# Surrogate-model predictions for materials that may not exist

Ta3Te4Mo3C2 (space group P3m1) was studied in ML-GGA-PBEsol, where its phonon-limited resistivity at 300 K equals 53 μΩ cm.

Within ML-r²SCAN, the interchange of one In atom and one Bi atom in Bi₂In (space group P4₂/mnm) (charge: 0) is found to have an energy to exchange two nearby atoms of 0.4 eV.

Ca₃TbAlTi₃O₁₂ (space group Pc) was studied in ML-r²SCAN0, where its electronic permittivity equals 4.3.

MgMnHfS₄ (space group Imma) was studied in ML-r²SCAN+rVV10, where its energy of formation equals -1.5 eV/atom.

a-(HfO₂)₀.₅₄₁(ZrO₂)₀.₂₈₂(Ta₂O₅)₀.₁₀₆(Al₂O₃)₀.₀₇₁ was studied in ML-r²SCAN (remark: a learned potential made the glass), where its static dielectric constant equals 19.

Within ML-r²SCAN with HSE06 band edges, a selenium vacancy in Cu₂HfTeSeS (space group C2/m) (remark: further charges may be stable) is found to have a transition level above valence band (0/-1) of 0.9 eV.

an InP/Al₀.₅Ga₀.₅As₀.₆₈₇₅Sb₀.₃₁₂₅ heterostructure, (001) orientation, at the in-plane lattice constant of AlAs₀.₅P₀.₅ was studied in ML-HSE06 + spin-orbit coupling (remark: this method failed a lab check), where its electron barrier from the first layer into the second equals 0.3 eV.

ScNi2Ga on GaN(000-1) was studied in ML-r²SCAN with HSE06 band edges (remark: this method failed a lab check), where its electron barrier equals 0.4 eV.

crystalline Ru3Nb on amorphous Al2O3 was studied in ML-r²SCAN (remark: a learned potential made the glass), where its unrelaxed work of separation equals 2.3 J/m².

SrTcO₃ (space group P6₃/mmc) (at a temperature of 300 K) was studied in ML-r²SCAN, where its isotopically pure lattice thermal conductivity equals 3 W/(m K).

Within ML-r²SCAN, La₆GaBi (space group P4/mmm) is found to have an energy of formation of -0.5 eV/atom.

a-(Ta₂O₅)₀.₅₃₈(WO₃)₀.₃₃₈(TiO₂)₀.₁₂₃ was studied in ML-r²SCAN+rVV10 (remark: a learned potential made the glass), where its formation energy equals -2.8 eV/atom.

Ra₂MgBiO₆ (space group Fm3̄m) was studied in ML-r²SCAN, where its plasma frequency equals 1.6 eV.

CuMnP₂O₇ (space group P1) was studied in ML-r²SCAN+U, where its hole mass equals 8 m_e.

Within ML-r²SCAN+rVV10, Zr(0001) deposited on baddeleyite-structured ZrO₂(1̄11) (remark: this method failed a lab check) is found to have a work of separation of 2.3 J/m².

Within ML-r²SCAN+rVV10, C₁₃B₁₃F₃O₃S (space group P6₃/mmc) is found to have an energy of formation of -0.9 eV/atom.

Within ML-HSE06 + spin-orbit coupling, a Si/Si₀.₉₆₈₇₅Ge₀.₀₃₁₂₅ heterostructure, (110) orientation, at the in-plane lattice constant of Si₀.₅Ge₀.₅ (remark: this method failed a lab check) is found to have a hole barrier from the first layer into the second of 0.0 eV.

Within ML-r²SCAN, TiCo₂Zn (space group I4/mmm) is found to have a bulk modulus of 153 GPa.

Within ML-r²SCAN, MnAuAl₂(103) (space group P4/mmm) is found to have a surface energy of 1.2 J/m2.

Within ML-r²SCAN+rVV10 with HSE06 band edges, P-3m1 PdTe2(0001) on P-4m2 InGaP2(001) [zincblende (100)] (remark: this method failed a lab check) is found to have an electron barrier of 1.3 eV.

Pm-3m SrHg(110) on Pa-3 SrN2O6(111) was studied in ML-r²SCAN+rVV10 with HSE06 band edges (remark: this method failed a lab check), where its electron barrier equals 0.6 eV.

a Si₀.₆₅₆₂₅Ge₀.₃₁₂₅Sn₀.₀₃₁₂₅/Si₀.₃₄₃₇₅Ge₀.₆₅₆₂₅ heterostructure, (001) orientation, at the in-plane lattice constant of Ge was studied in ML-HSE06 + spin-orbit coupling (remark: this method failed a lab check), where its electron barrier from the first layer into the second equals 0.3 eV.

Within ML-r²SCAN, BaH₆F₈(202̄3) (space group P6̄2c) is found to have an ionization energy of 9.2 eV.

Silicon-site arsenic in Zn₂SiO₄-II was studied in an ML model of the study of a defect (r²SCAN, against HSE06's band edges) (remark: further charges may be stable), where its defect's formation energy in mid-gap, under the growth that favours it equals 0.0 eV.

Within ML-r²SCAN, Nb₄Ru₅Pt (space group C2/m) is found to have a plasma frequency of 3.2 eV.

Within ML-r²SCAN+rVV10, amorphous Mn61Si39 oxide (remark: a learned potential made the glass) is found to have a Young's modulus of 54 GPa.

Within ML-HSE, La₂Zn₂Si₃Bi₂O₁₄ (space group I4/mmm) (remark: without LO-TO splitting) is found to have a top optical phonon of 1008 cm-1.

V6AuAl (space group Pm-3) was studied in ML-r²SCAN, where its energy of formation equals -0.2 eV/atom.

Within ML-r²SCAN, Sc2MgGa3 (space group Fmmm) is found to have a plasma frequency of 3.8 eV.

Within ML-r²SCAN, U2RhGa3 (space group P6/mmm) is found to have a plasma frequency of 2.2 eV.

The (010) surface of Zn2InTaN4 (space group Pmn21) was studied in ML-r²SCAN, where its ionization energy equals 5.7 eV.

largely disordered Al3Lu on amorphous ZrO2 was studied in ML-r²SCAN (remark: a learned potential made the glass; this method failed a lab check), where its effective work function equals 3.6 eV.